crystal & space group & case & theory & remark & result \\
\hline
PtY$_{4}$PS$_{2}$ & P2/m & (100) surface plane & ML-r²SCAN & - & workfunction 3.76 eV \\
fcc Pd(100)/cubic SrTiO$_{3}$(110) interface, fit 2 & - & - & ML-r2SCAN+rVV10 & this method failed a lab check & work of separation (WoS) 1.32 J m⁻² \\
Ga2TeSe2 & I41md & neutral Te vacancy, Te-rich & ML-r2SCAN+rVV10 & - & energy of formation 2.29 eV \\
PtCuMg & F-43m & - & ML-PBEsol + SOC & - & ρ(300 K) 5.7 micro-ohm cm \\
RhIn$_{3}$Ag$_{4}$O$_{8}$ & R-3m & - & ML-r²SCAN & - & average electron effective mass 0.40 m₀ \\
La5Tb3Al2Ru2 & P-6m2 & - & ML-r²SCAN & - & B$_{0}$ 51.1 GPa \\
Sc$_{10}$Li$_{2}$SiTe$_{8}$Se$_{5}$ & Pbcm & (100) surface plane & ML-r²SCAN & - & DFT-r2SCAN H$_{2}$O adsorption energy -0.97 eV \\
PtSi$_{3}$/HfO$_{2}$ interface & - & - & ML-r²SCAN & a learned potential made the glass; this method failed a lab check & effective work function 3.78 eV \\
GaMn$_{4}$SiC$_{2}$ & P-6m2 & - & ML-r²SCAN & - & bare plasma frequency ω$_{pl}$ 2.59 eV \\
GaS monolayer on a PdTe$_{2}$ electrode & - & - & ML-r2SCAN+rVV10 with HSE06 band edges & this method failed a lab check & n-type SBH 1.12 eV \\
Nb$_{3}$Pt/Si(111) Schottky contact & - & - & ML-r²SCAN & - & interfacial energy σ 0.10 J m⁻² \\
ReScSb & Imma & (010) surface plane & ML-r²SCAN & - & γ$_{surf}$ 1.07 J m⁻² \\
Aurivillius-phase calcium bismuth niobate & - & - & ML-r2SCAN+rVV10, without spin-orbit coupling, averaged at 300 K, over all directions & - & average effective mass of holes 5.0 m₀ \\
Sc2CuO4 & Cmce & (001) surface & ML-r2SCAN+U+rVV10 & - & ionization energy 6.30 eV \\
tetragonal TiGa$_{3}$(001)/cubic BaO(100) interface & - & - & ML-r2SCAN+rVV10 & this method failed a lab check & work of separation (WoS) 1.15 J m⁻² \\
Mg$_{2}$IrSr$_{6}$ & P-62m & - & ML-r2SCAN+rVV10 & - & bare plasma frequency ω$_{pl}$ 2.32 eV \\